Note: every value here is a machine-learned estimate of the named method's result; none was calculated or measured. Some random noise has been added.

When the P-on-Si substitution where amorphous Hf0.6Mg0.4O1.6 meets Si(001) (remark: an idealized interface; a learned potential made the glass) is treated with estimated r2SCAN, the segregation energy (negative when the best interface site is more stable than a site inside the semiconductor) is -1.1 eV.
In the case of substitutional Te at the interface of SiGe(110) with an overlayer of NiSi (MnP type) (remark: an idealized interface), the dopant segregation energy from estimated r2SCAN is about -1.4 eV.
For one Zr atom in an interstitial position located at the Si(110)/IrSi boundary (remark: an idealized interface), we find the estimated r2SCAN dopant segregation energy to be -2.2 eV.
We report the estimated r2SCAN segregation energy (final minus initial energy as the dopant leaves the semiconductor interior for the best interface site) for Sn occupying one Si site at the TiB2/Si(111) interface (remark: an idealized interface) as -0.70 eV.
